Estimated by a model fitted to DFT

Pm-3m KHgF3(110)/P4_2/mnm SnO2(110) by ML-estimated r2SCAN+rVV10 → work of separation 1.66 J/m²
P6/mmm BaAg5(0001)/P6_3/mmc WSe2(0001) by ML-estimated r2SCAN+rVV10 (remark: this method failed a lab check: work of separation) → work of separation 0.77 J/m²
P4/mmm FePt(001)/Fm-3m CdF2(111) by ML-estimated r2SCAN+rVV10 (remark: this method failed a lab check: work of separation) → work of separation 1.36 J/m²
R-3c GaF3(01-12)/Pnnm FeSe2(010) by ML-estimated r2SCAN+rVV10 → work of separation 0.69 J/m²